I41md NbP(001) on R-3m BaGeF6(11-20) | ML-r²SCAN+rVV10 with HSE06 band edges (remark: this method failed a lab check) | Schottky barrier Φn 1.4 eV